According to ML-r2SCAN+rVV10 with HSE06 band edges, a cubic strontium titanate (110)/trigonal hafnium disulfide (0001) heterostructure has a valence band lineup (SrTiO$_3$ measured from HfS$_2$) of -0.30 eV.
At the ML-DFT-r2SCAN level, Al$_2$H$_3$F$_3$ (space group R32) shows a predicted E$_{gap}$ of 5.35 eV.